Approximate values from a learned model (not calculations)

ScAg5S4 (C2/m)
functional: ML-r2SCAN
effective mass of a hole (m*h): 0.64 m0

CuBa2SO6 (No. 139)
functional: ML-r2SCAN
effective mass of a hole (m*h): 2.05 m0

GaHTe (C2/m)
functional: ML-r²SCAN+rVV10
effective mass of a hole (m*h): 0.69 m0

Al2CaAs2 (No. 194)
functional: ML-r²SCAN+rVV10
effective mass of a hole (m*h): 0.213 m0

SbAsTe3 (No. 8), carriers: both
functional: ML-HSE06 with spin-orbit coupling where it matters, averaged at 300 K
⟨mh*⟩ (HSE06): 0.166 m0

Nb2Rb3PSe11 (No. 7)
functional: ML-r²SCAN+rVV10
effective mass of a hole (m*h): 4.6 m0

K2Cs4As3Se9 (No. 28)
functional: ML-r²SCAN+rVV10
effective mass of a hole (m*h): 4.2 m0

AlCdKF6 (No. 163)
functional: ML-r2SCAN
effective mass of a hole (m*h): 21.8 m0

CeICl3 (No. 12)
functional: ML-r²SCAN+rVV10
effective mass of a hole (m*h): 2.57 m0

Cd3K2Br4F4 (No. 1)
functional: ML-r2SCAN
effective mass of a hole (m*h): 2.93 m0

C10H5OsO3 (No. 2)
functional: ML-r²SCAN+rVV10
effective mass of a hole (m*h): 12.7 m0

CsTmFeCoS4 (P-1)
functional: ML-r²SCAN+rVV10
effective mass of a hole (m*h): 6.7 m0

TmCaNaF6 (No. 163)
functional: ML-r²SCAN+rVV10
effective mass of a hole (m*h): 14.8 m0

PaFrO3 (No. 221)
functional: ML-r²SCAN+rVV10
effective mass of a hole (m*h): 1.07 m0

InNaRb2Cl6 (No. 14)
functional: ML-r²SCAN+rVV10
effective mass of a hole (m*h): 8.7 m0

Ga2Ca2BaAs4 (No. 12)
functional: ML-r²SCAN+rVV10
effective mass of a hole (m*h): 0.47 m0

Rb3Mg2SbO6 (C2/m)
functional: ML-r2SCAN
effective mass of a hole (m*h): 3.6 m0

AgCd2TlS4 (Cm)
functional: ML-HSE06 with spin-orbit coupling where it matters, averaged at 300 K, over all directions
⟨mh*⟩ (HSE06): 0.73 m0

Y3Sb5O12 (I-43m)
functional: ML-r2SCAN
effective mass of a hole (m*h): 6.2 m0

C8H4As4Ag2 (P21/c)
functional: ML-r²SCAN+rVV10
effective mass of a hole (m*h): 1.25 m0

C6O10N10F2 (No. 59)
functional: ML-r²SCAN+rVV10
effective mass of a hole (m*h): 8.0 m0

MgAg2SCl2 (No. 36)
functional: ML-r²SCAN+rVV10
effective mass of a hole (m*h): 2.99 m0

H6Co2V4O15 (No. 13)
functional: ML-r²SCAN+U
effective mass of a hole (m*h): 11.7 m0

CaBi2ZrS6 (C2/c)
functional: ML-r2SCAN
effective mass of a hole (m*h): 1.05 m0